Machine-learning estimates, not calculations

Task: estimate the surrogate r2SCAN+rVV10 result for Ta(110) on LaInO3(100) (orthorhombic perovskite structure) (remark: this method failed a lab check: a work of adhesion's change between two substrates).
Answer: work of separation W_sep 3.19 J/m2

Task: estimate the surrogate r2SCAN+rVV10 result for P42/mnm IrO2(110) on Fm-3m LaSe(100).
Answer: work of separation W_sep 3.7 J/m2

Q: What does surrogate r2SCAN+rVV10 give for monoclinic Ga2O3(100) covered by GeS(100)?
A: The work of separation W_sep is 0.45 J/m2.

Task: estimate the surrogate r2SCAN+rVV10 result for TiW(111) [bcc (111)] covered by Ti5Si3(0001).
Answer: work of separation W_sep 5.02 J/m2